Surrogate-model predictions

Lu(10-10) (P63/mmc) on a TiSi(110) (Pnma) substrate
functional: ML-r²SCAN+rVV10
work of separation: 2.93 J/m²

WSi2(110) (I4/mmm) on a BaF2(111) (Fm-3m) substrate
functional: ML-r²SCAN+rVV10
remark: this method failed a lab check: work of separation
work of separation: 1.07 J/m²